Estimates for ideal, clean interfaces

According to ML-estimated r2SCAN+rVV10, a film of Na2Se(111) on BaMgF4(010) has a work of interfacial separation of 0.5 J/m². At the ML-estimated r2SCAN+rVV10 level, a film of Pt2Si(112) on LiRhO2(10-14) (remark: this method failed a lab check: work of separation) shows a work of interfacial separation of 1.99 J/m². According to ML-estimated r2SCAN+rVV10, a film of PtIn2(111) on AuSn(10-11) has a work of interfacial separation of 1.52 J/m². According to ML-estimated r2SCAN+rVV10, a film of Co2AlSi2(11-20) on AlInP2(100) [zincblende (110)] (remark: this method failed a lab check: work of separation) has a work of interfacial separation of 1.8 J/m². At the ML-estimated r2SCAN+rVV10 level, a film of MnAl(001) on Os(0001) shows a work of interfacial separation of 5.02 J/m². At the ML-estimated r2SCAN+rVV10 level, C2/m Ga2O3(100) on F-43m CuI(100) shows a work of interfacial separation of 0.4 J/m². According to ML-estimated r2SCAN+rVV10, a film of Zn2SnO4(001) [spinel (100)] on AgInS2(101) has a work of interfacial separation of 1.08 J/m². According to ML-estimated r2SCAN+rVV10, a film of Mo(111) on RbPrSe2(0001) (remark: this method failed a lab check: work of separation) has a work of interfacial separation of 0.55 J/m². At the ML-estimated r2SCAN+rVV10 level, a film of cubic ZnS(111)B on NaTmS2(0001) shows a work of interfacial separation of 0.85 J/m². According to ML-estimated r2SCAN+rVV10, a film of V3B2(201) on YPt3(110) has a work of interfacial separation of 5.01 J/m². According to ML-estimated r2SCAN+rVV10, a film of Ti(0001) on PtP2(100) (remark: this method failed a lab check: work of separation) has a work of interfacial separation of 4.48 J/m². According to ML-estimated r2SCAN+rVV10, a film of NdHg(110) on Cu2SnS3(010) (remark: this method failed a lab check: work of separation) has a work of interfacial separation of 2.32 J/m². At the ML-estimated r2SCAN+rVV10 level, a film of YPt2(110) on Si(110) (remark: this method failed a lab check: work of separation) shows a work of interfacial separation of 3.44 J/m². According to ML-estimated r2SCAN+rVV10, a film of SrRuO3(010) on SnO2(100) (remark: this method failed a lab check: work of separation) has a work of interfacial separation of 1.13 J/m². According to ML-estimated r2SCAN+rVV10, a film of Ir2Si(100) on Cu2HgSiS4(010) (remark: this method failed a lab check: work of separation) has a work of interfacial separation of 1.85 J/m². According to ML-estimated r2SCAN+rVV10, a film of W2C(111) on V3Sb(100) has a work of interfacial separation of 4.83 J/m². According to ML-estimated r2SCAN+rVV10, a film of MnPt(110) on TiIr3(111) has a work of interfacial separation of 4.54 J/m². At the ML-estimated r2SCAN+rVV10 level, a film of MoP(10-11) on YF3(010) (remark: this method failed a lab check: work of separation) shows a work of interfacial separation of 0.74 J/m². At the ML-estimated r2SCAN+rVV10 level, a film of NbAs(101) on SrS(100) (remark: this method failed a lab check: work of separation) shows a work of interfacial separation of 0.63 J/m². At the ML-estimated r2SCAN+rVV10 level, a film of AgAlS2(101) on Ge3N4(10-10) shows a work of interfacial separation of 1.68 J/m². According to ML-estimated r2SCAN+rVV10, a film of β-MoTe2(001) on TaB2(0001) has a work of interfacial separation of 1.74 J/m². At the ML-estimated r2SCAN+rVV10 level, Pm-3m Fe4N(111) on Pnma YAlO3(110) (remark: this method failed a lab check: work of separation) shows a work of interfacial separation of 1.83 J/m². At the ML-estimated r2SCAN+rVV10 level, a film of TaSi2(10-11) on P(010) (remark: this method failed a lab check: work of separation) shows a work of interfacial separation of 1.52 J/m². At the ML-estimated r2SCAN+rVV10 level, a film of Y2SiO5(20-1) on ZrS2(0001) shows a work of interfacial separation of 0.69 J/m².